Estimates for ideal, clean interfaces

- film of tetragonal Y₂BiO₂(103) on β′-TaRu(101): ML-predicted r2SCAN+rVV10 work of separation 2.53 J/m²
- Cmc21 Si2N2O(100) on Fm-3m HfO2(110): ML-predicted r2SCAN+rVV10 work of separation 1.24 J/m²